Surrogate-model predictions

monoclinic ZrO2 [P21/c, no. 14], substitutional Mg on the Zr site complexed with substitutional W on the Zr site (MgZr–WZr)
functional: ML-predicted HSE
binding energy E_b (energy released on pairing) for Fermi level at the host's own trapped hole's level: -0.22 eV